{"formula": "NaTaO₃/AgTa₀.₅Sb₀.₅O₃ heterostructure, pseudomorphic on LaAlO₃(001)", "xc": "an ML model of a dielectric-dependent hybrid+SOC", "remark": "this method failed a lab check", "valence band offset ΔEv (positive if lower in AgTa₀.₅Sb₀.₅O₃) [eV]": -0.9}
{"formula": "Ba₀.₅Ca₀.₅TiO₃/PbSn₀.₂₅Ti₀.₇₅O₃ heterostructure, pseudomorphic on BaTiO₃(001)", "xc": "an ML model of a dielectric-dependent hybrid+SOC", "remark": "this method failed a lab check", "valence band offset ΔEv (positive if lower in PbSn₀.₂₅Ti₀.₇₅O₃) [eV]": -0.8}
{"formula": "PbTiO3/AgNbO3 on NdScO3(001)", "xc": "an ML model of a dielectric-dependent hybrid+SOC", "remark": "this method failed a lab check", "valence band offset ΔEv (positive if lower in AgNbO₃) [eV]": 0.3}
{"formula": "β-Al₁.₅In₀.₂₅Ga₀.₂₅O₃/β-Al₀.₇₅Ga₁.₂₅O₃ heterostructure, pseudomorphic on β-Al₁.₂₅Ga₀.₇₅O₃(001)", "xc": "an ML model of a dielectric-dependent hybrid+SOC", "remark": "this method failed a lab check", "valence band offset ΔEv (positive if lower in β-Al₀.₇₅Ga₁.₂₅O₃) [eV]": -0.2}
{"formula": "LaGaO₃/Ca₀.₅Pb₀.₅Sn₀.₂₅Ti₀.₇₅O₃ heterostructure, pseudomorphic on NaNbO₃(001)", "xc": "an ML model of a dielectric-dependent hybrid+SOC", "remark": "this method failed a lab check", "valence band offset ΔEv (positive if lower in Ca₀.₅Pb₀.₅Sn₀.₂₅Ti₀.₇₅O₃) [eV]": -1.4}
{"formula": "β-Al₁.₂₅In₀.₅Ga₀.₂₅O₃/β-Al₀.₇₅Ga₁.₂₅O₃ heterostructure, pseudomorphic on β-Al₀.₅In₀.₂₅Ga₁.₂₅O₃(001)", "xc": "an ML model of a dielectric-dependent hybrid+SOC", "remark": "this method failed a lab check", "valence band offset ΔEv (positive if lower in β-Al₀.₇₅Ga₁.₂₅O₃) [eV]": -0.1}
{"formula": "AgNbO3/LaAl0.5In0.5O3 on SrTiO3(001)", "xc": "an ML model of a dielectric-dependent hybrid+SOC", "remark": "this method failed a lab check", "valence band offset ΔEv (positive if lower in LaAl₀.₅In₀.₅O₃) [eV]": 1.1}
{"formula": "Ba0.5Ca0.5ZrO3/YInO3 on BaZrO3(001)", "xc": "an ML model of a dielectric-dependent hybrid+SOC", "remark": "this method failed a lab check", "valence band offset ΔEv (positive if lower in YInO₃) [eV]": -0.5}
{"formula": "β-Al1.25Ga0.75O3/β-Al0.75In0.25GaO3 on β-In0.5Ga1.5O3(001)", "xc": "an ML model of a dielectric-dependent hybrid+SOC", "remark": "this method failed a lab check", "valence band offset ΔEv (positive if lower in β-Al₀.₇₅In₀.₂₅GaO₃) [eV]": -0.1}
{"formula": "β-Al₀.₇₅In₀.₂₅GaO₃/β-Al₀.₅Ga₁.₅O₃ heterostructure, pseudomorphic on β-AlIn₀.₂₅Ga₀.₇₅O₃(001)", "xc": "an ML model of a dielectric-dependent hybrid+SOC", "remark": "this method failed a lab check", "valence band offset ΔEv (positive if lower in β-Al₀.₅Ga₁.₅O₃) [eV]": 0.0}
{"formula": "PbSn₀.₂₅Ti₀.₇₅O₃/Sr₀.₅Ca₀.₅TiO₃ heterostructure, pseudomorphic on SrTiO₃(001)", "xc": "an ML model of a dielectric-dependent hybrid+SOC", "remark": "this method failed a lab check", "valence band offset ΔEv (positive if lower in Sr₀.₅Ca₀.₅TiO₃) [eV]": 0.9}
{"formula": "SrHf₀.₇₅Sn₀.₂₅O₃/BaZr₀.₇₅Sn₀.₂₅O₃ heterostructure, pseudomorphic on LaGaO₃(001)", "xc": "an ML model of a dielectric-dependent hybrid+SOC", "remark": "this method failed a lab check", "valence band offset ΔEv (positive if lower in BaZr₀.₇₅Sn₀.₂₅O₃) [eV]": -0.1}
{"formula": "β-Al0.25Ga1.75O3/β-Al0.75In0.5Ga0.75O3 on β-Al1.5Ga0.5O3(−201)", "xc": "an ML model of a dielectric-dependent hybrid+SOC", "remark": "this method failed a lab check", "valence band offset ΔEv (positive if lower in β-Al₀.₇₅In₀.₅Ga₀.₇₅O₃) [eV]": -0.4}
{"formula": "K₀.₅Na₀.₅Ta₀.₇₅Nb₀.₂₅O₃/K₀.₅Na₀.₅NbO₃ heterostructure, pseudomorphic on KSbO₃(001)", "xc": "an ML model of a dielectric-dependent hybrid+SOC", "remark": "this method failed a lab check", "valence band offset ΔEv (positive if lower in K₀.₅Na₀.₅NbO₃) [eV]": -0.1}
{"formula": "AgNbO3/BiInO3 on KNb0.25Sb0.75O3(001)", "xc": "an ML model of a dielectric-dependent hybrid+SOC", "remark": "this method failed a lab check", "valence band offset ΔEv (positive if lower in BiInO₃) [eV]": 0.0}
{"formula": "SrSnO₃/BaHf₀.₂₅Ti₀.₇₅O₃ heterostructure, pseudomorphic on SrSnO₃(001)", "xc": "an ML model of a dielectric-dependent hybrid+SOC", "remark": "this method failed a lab check", "valence band offset ΔEv (positive if lower in BaHf₀.₂₅Ti₀.₇₅O₃) [eV]": -0.7}
{"formula": "KTaO₃/K₀.₅Na₀.₅Ta₀.₂₅Nb₀.₇₅O₃ heterostructure, pseudomorphic on KTaO₃(001)", "xc": "an ML model of a dielectric-dependent hybrid+SOC", "remark": "this method failed a lab check", "valence band offset ΔEv (positive if lower in K₀.₅Na₀.₅Ta₀.₂₅Nb₀.₇₅O₃) [eV]": -0.2}
{"formula": "Ba₀.₅Sr₀.₅HfO₃/PbZrO₃ heterostructure, pseudomorphic on PbHfO₃(001)", "xc": "an ML model of a dielectric-dependent hybrid+SOC", "remark": "this method failed a lab check", "valence band offset ΔEv (positive if lower in PbZrO₃) [eV]": -1.2}
{"formula": "Ca₀.₅Pb₀.₅Zr₀.₂₅Ti₀.₇₅O₃/CaSnO₃ heterostructure, pseudomorphic on K₀.₅Na₀.₅Ta₀.₅Nb₀.₅O₃(001)", "xc": "an ML model of a dielectric-dependent hybrid+SOC", "remark": "this method failed a lab check", "valence band offset ΔEv (positive if lower in CaSnO₃) [eV]": 2.1}
{"formula": "β-AlIn₀.₅Ga₀.₅O₃/β-Al₀.₇₅Ga₁.₂₅O₃ heterostructure, pseudomorphic on β-Al₀.₂₅In₀.₂₅Ga₁.₅O₃(2̄01)", "xc": "an ML model of a dielectric-dependent hybrid+SOC", "remark": "this method failed a lab check", "valence band offset ΔEv (positive if lower in β-Al₀.₇₅Ga₁.₂₅O₃) [eV]": 0.3}
{"formula": "Ba₀.₅Pb₀.₅TiO₃/SrHfO₃ heterostructure, pseudomorphic on LSAT(001)", "xc": "an ML model of a dielectric-dependent hybrid+SOC", "remark": "this method failed a lab check", "valence band offset ΔEv (positive if lower in SrHfO₃) [eV]": 1.5}
{"formula": "BaSn₀.₇₅Ti₀.₂₅O₃/Ba₀.₅Sr₀.₅ZrO₃ heterostructure, pseudomorphic on LaScO₃(001)", "xc": "an ML model of a dielectric-dependent hybrid+SOC", "remark": "this method failed a lab check", "valence band offset ΔEv (positive if lower in Ba₀.₅Sr₀.₅ZrO₃) [eV]": 0.1}
{"formula": "KTaO₃/NaSbO₃ heterostructure, pseudomorphic on PbTiO₃(001)", "xc": "an ML model of a dielectric-dependent hybrid+SOC", "remark": "this method failed a lab check", "valence band offset ΔEv (positive if lower in NaSbO₃) [eV]": 0.5}
{"formula": "KTaO3/PbSnO3 on BaSn0.5Ti0.5O3(001)", "xc": "an ML model of a dielectric-dependent hybrid+SOC", "remark": "this method failed a lab check", "valence band offset ΔEv (positive if lower in PbSnO₃) [eV]": -0.5}